Estimates for ideal, clean interfaces

surrogate r2SCAN+rVV10 predicts that the Ta$_{3}$B$_{2}$ (100)/Ca (111) interface has a work of separation of 2.28 J/m².
surrogate r2SCAN+rVV10 predicts that the AgCd$_{2}$GaS$_{4}$ (100)/KLuS$_{2}$ (0001) interface has a work of separation of 0.43 J/m².
surrogate r2SCAN+rVV10 gives Ga(010) on Si-ended Mo3Si(110) (A15 structure) (remark: this method has passed no lab check, and failed one on pairs that react) a work of separation of 2.02 J/m².
surrogate r2SCAN+rVV10 gives the MoP (10$\bar{1}$1)/AgGaS$_{2}$ (103) interface (remark: this method failed a lab check: work of separation) a work of separation of 1.59 J/m².
surrogate r2SCAN+rVV10 gives P4/mmm TiAl(101) on Pnma GeSe(100) (remark: this method failed a lab check: work of separation) a work of separation of 1.58 J/m².
surrogate r2SCAN+rVV10 gives Cmcm ZrSi2(010) on R-3c LaCuO3(01-12) a work of separation of 5.95 J/m².
surrogate r2SCAN+rVV10 gives the PdCoO$_{2}$ (01$\bar{1}$2)/Ti$_{2}$InN (0001) interface a work of separation of 4.56 J/m².
surrogate r2SCAN+rVV10 predicts that the RbHoS$_{2}$ (10$\bar{1}$4)/Li$_{3}$Sb (111) interface has a work of separation of 0.77 J/m².
surrogate r2SCAN+rVV10 predicts that the InGaAs$_{2}$ (001) [zincblende (100)]/AlAs (100) interface has a work of separation of 1.74 J/m².
surrogate r2SCAN+rVV10 predicts that the PdCoO$_{2}$ (01$\bar{1}$5)/CoPt (101) interface has a work of separation of 2.12 J/m².
surrogate r2SCAN+rVV10 predicts that I-42d ZnSnAs2(110) on F-43m CdS(110) has a work of separation of 1.28 J/m².
surrogate r2SCAN+rVV10 gives Re(0001) on NiGe(111) (MnP structure) (remark: this method has passed no lab check, and failed one on pairs that react) a work of separation of 3.93 J/m².
surrogate r2SCAN+rVV10 predicts that the CdTe (110)/CuCl (110) interface has a work of separation of 0.2 J/m².
surrogate r2SCAN+rVV10 predicts that the ZnRh$_{2}$O$_{4}$ (110)/RbHoSe$_{2}$ (10$\bar{1}$4) interface has a work of separation of 1.44 J/m².
surrogate r2SCAN+rVV10 predicts that the Ni$_{3}$P (110)/Ba$_{2}$Nb$_{5}$O$_{9}$ (001) interface has a work of separation of 1.48 J/m².
surrogate r2SCAN+rVV10 gives Pb (001) deposited on Sr-ended SrZrO$_{3}$ (101) (remark: this method failed a lab check: a work of adhesion's change between two substrates) a work of separation of 0.6 J/m².
surrogate r2SCAN+rVV10 gives the PtCoO$_{2}$ (01$\bar{1}$2)/hexagonal MoTe$_{2}$ (0001) interface (remark: this method failed a lab check: work of separation) a work of separation of 0.75 J/m².
surrogate r2SCAN+rVV10 gives the ThN (100)/ZrS (001) interface a work of separation of 1.79 J/m².
surrogate r2SCAN+rVV10 predicts that the Sc$_{5}$Ge$_{3}$ (0001)/hexagonal CdS (10$\bar{1}$0) interface (remark: this method failed a lab check: work of separation) has a work of separation of 1.88 J/m².
surrogate r2SCAN+rVV10 predicts that the SrSn (010)/Hf$_{3}$AlN (021) interface has a work of separation of 1.51 J/m².
surrogate r2SCAN+rVV10 gives the LuIr$_{2}$ (100)/HfW$_{2}$ (100) interface a work of separation of 6.55 J/m².
surrogate r2SCAN+rVV10 gives the IrO$_{2}$ (110)/TaNi$_{3}$ (001) interface a work of separation of 3.08 J/m².
surrogate r2SCAN+rVV10 gives the Sr$_{2}$NBr (10$\bar{1}$4)/PbCl$_{2}$ (001) interface a work of separation of 0.69 J/m².
surrogate r2SCAN+rVV10 predicts that I41/a CaZnF4(001) on Pcca BiGaO3(001) has a work of separation of 1.14 J/m².
surrogate r2SCAN+rVV10 gives Fm-3m HfB12(100) on Pm-3n W(100) a work of separation of 7.66 J/m².
surrogate r2SCAN+rVV10 predicts that the GaSe (0001) (P6$_{3}$/mmc)/GaF$_{3}$ (0001) interface has a work of separation of 0.22 J/m².
surrogate r2SCAN+rVV10 gives Fm-3m Fe3Al(100) on Pm-3m PbTiO3(110) (remark: this method failed a lab check: work of separation) a work of separation of 2.28 J/m².
surrogate r2SCAN+rVV10 gives the Sr$_{2}$GeSe$_{4}$ (100)/CaTiO$_{3}$ (100) interface a work of separation of 0.69 J/m².
surrogate r2SCAN+rVV10 gives the YRh$_{2}$ (110)/MgSc$_{2}$S$_{4}$ (110) interface (remark: this method failed a lab check: work of separation) a work of separation of 2.2 J/m².
surrogate r2SCAN+rVV10 predicts that the CuAl$_{2}$ (110)/Sb (01$\bar{1}$5) interface has a work of separation of 1.05 J/m².
surrogate r2SCAN+rVV10 gives the Fe$_{3}$Si (100)/SrSnO$_{3}$ (001) interface (remark: this method failed a lab check: work of separation) a work of separation of 2.84 J/m².
surrogate r2SCAN+rVV10 predicts that the HfSiS (001)/LaMg$_{3}$ (100) interface has a work of separation of 1.13 J/m².